Task: estimate the ML-r2SCAN result for Sr<sub>2</sub>La<sub>12</sub>MgPt<sub>12</sub> (I4/m).
Answer: ε<sub>2</sub> at 0.75 eV excluding the intraband (Drude) term 35.0